NiTe6O13 (R-3, rhombohedral) was studied in ML-r2SCAN+U, where its maximum sphere-projected spin moment equals 1.8 μ_B.
MnCuPtMg (F-43m, cubic) was studied in ML-DFT-r2SCAN, where its maximum sphere-projected spin moment equals 4.0 μ_B.
Within ML-DFT-r2SCAN, SrAg2Ir3 (P6/mmm, hexagonal) is found to have a maximum sphere-projected spin moment of 0.4 μ_B.
Within ML-DFT-r2SCAN, Cr3GeB4 (Pmmm, orthorhombic) is found to have a maximum sphere-projected spin moment of 1.9 μ_B.
Within ML-DFT-r2SCAN, YCr4P2 (P4_2/mnm, tetragonal) is found to have a maximum sphere-projected spin moment of 2.6 μ_B.
LaMnC2 (Amm2, orthorhombic) was studied in ML-DFT-r2SCAN, where its maximum sphere-projected spin moment equals 2.7 μ_B.
Within ML-r2SCAN+U, MoB4S7 (Cmcm, orthorhombic) is found to have a maximum sphere-projected spin moment of 1.2 μ_B.
Within ML-DFT-r2SCAN, WCoFe2 (Cmcm) is found to have a maximum sphere-projected spin moment of 2.3 μ_B.
LiMnAgH6 (F-43m, cubic) was studied in ML-DFT-r2SCAN, where its maximum sphere-projected spin moment equals 2.4 μ_B.
Within ML-DFT-r2SCAN, Nd3EuHg3Au5 (Pm) (remark: 4f moments left out) is found to have a maximum sphere-projected spin moment of 6.9 μ_B.
Ni2ZnF6 (Pnnm) was studied in ML-r2SCAN+U, where its maximum sphere-projected spin moment equals 1.8 μ_B.
Within ML-r2SCAN+U, LaMnGaO5 (Pbam, orthorhombic) is found to have a maximum sphere-projected spin moment of 2.6 μ_B.
Within ML-r2SCAN+U, Ba5V3O13 (P63/m) is found to have a maximum sphere-projected spin moment of 0.7 μ_B.
Within ML-DFT-r2SCAN, La2PdIr3 (R-3m) is found to have a maximum sphere-projected spin moment of 0.2 μ_B.
Y4Sc15IrC6 (P2_1/c, monoclinic) was studied in ML-DFT-r2SCAN, where its maximum sphere-projected spin moment equals 0.2 μ_B.
Within ML-DFT-r2SCAN, Gd7Sc5Se12S2 (Fm-3m, cubic) is found to have a maximum sphere-projected spin moment of 7.1 μ_B.
CoAgMo2O8 (P-1, triclinic) was studied in ML-DFT-r2SCAN, where its maximum sphere-projected spin moment equals 2.6 μ_B.
Within ML-DFT-r2SCAN, V4ZnGaFeIr11 (P2_1/m, monoclinic) is found to have a maximum sphere-projected spin moment of 3.1 μ_B.
Within ML-r2SCAN+U, Ba6Ti3Mo2WO18 (C2/m) is found to have a maximum sphere-projected spin moment of 1.5 μ_B.
GdAgGe (P-62m, hexagonal) was studied in ML-DFT-r2SCAN, where its maximum sphere-projected spin moment equals 7.2 μ_B.
Within ML-DFT-r2SCAN, Li4La3Ga6Co6 (P-6, hexagonal) is found to have a maximum sphere-projected spin moment of 1.5 μ_B.
YCo4P2 (P42/mnm) was studied in ML-DFT-r2SCAN, where its maximum sphere-projected spin moment equals 1.4 μ_B.
RbMn4Cl9 (I41/a) was studied in ML-r2SCAN+U+rVV10, where its maximum sphere-projected spin moment equals 4.5 μ_B.
Within ML-r2SCAN+U, AgNiF3 (R-3, rhombohedral) is found to have a maximum sphere-projected spin moment of 1.7 μ_B.
Within ML-DFT-r2SCAN, YTiMnO2 (I-4m2) is found to have a maximum sphere-projected spin moment of 3.5 μ_B.
V2Rh2Sr (P63/mmc) was studied in ML-DFT-r2SCAN, where its maximum sphere-projected spin moment equals 1.2 μ_B.
Gd3GaO (I4mm, tetragonal) was studied in ML-DFT-r2SCAN, where its maximum sphere-projected spin moment equals 7.1 μ_B.
Within ML-DFT-r2SCAN, Ti20Zn3Ga15Ru2 (Amm2, orthorhombic) is found to have a maximum sphere-projected spin moment of 0.6 μ_B.
Ag2Ni(BO3)2 (C2/m, monoclinic) was studied in ML-r2SCAN+U, where its maximum sphere-projected spin moment equals 1.7 μ_B.
Within ML-DFT-r2SCAN, La2CoCuGa (P2_1/m, monoclinic) is found to have a maximum sphere-projected spin moment of 1.2 μ_B.
Mn4GaSiC2 (P3m1) was studied in ML-DFT-r2SCAN, where its maximum sphere-projected spin moment equals 2.3 μ_B.
Within ML-r2SCAN+rVV10, Cu2VSe3 (P2_1/m, monoclinic) is found to have a maximum sphere-projected spin moment of 1.4 μ_B.